Estimates, from a fitted model

# ML-estimated compression modulus [GPa]; ML-estimated heat of formation [eV/atom]
CaMg(GeO3)2 107 -2.60
SiBiPdO₆ 142 -1.54
La₂Ti₂GeO₉ 138 -3.27
Fe1.49Al1.49O4 184 -2.57
Fm-3m ScBi 60 -0.89
GdRu₂P₂ 128 -1.07
Cu₂SiO₄ 96 -1.79
Na₄Pb₂₄ (Cmcm, orthorhombic) 33.6 -0.08
MnInRh 112 -0.36
Al0.85Ga0.15N 204 -1.51
Fe₃N₀.₉₉O₀.₁₁ 163 -0.13
Mo₂In₂Au 127 -0.01
Ca₀.₂Ba₀.₈B₂Se₄ 27.1 -0.86
Cd2IrO4 168 -1.14
V₆Fe₂I₂O₂₃ 64 -1.91
AlH₃N₂ 29.5 -0.64
NiTeH₂O₅ 92 -1.20
Ba₂BeAsP 41.9 -1.01
Zn₈Sc₅ 87 -0.44
In(ClO₃)₃ 18.9 -0.34
TiSiNi₂ 181 -0.66
Ba₀.₃Pb₀.₇BiO₂Br (I4/mmm, tetragonal) 48.2 -1.52
BRhO₃ (R3̄c, rhombohedral) 208 -1.79
CaBe₃ClF₇ 50.1 -3.52